Formula	Functional	Remark	Work of separation [J/m2]
Zn₃In₂Te₆ (2L)	ML-r2SCAN+rVV10	this method failed a lab check	0.30
ZnP₂(001) (P4₃2₁2) on Na₂HgO₂(001) (I4/mmm)	ML-r2SCAN+rVV10	this method failed a lab check	0.6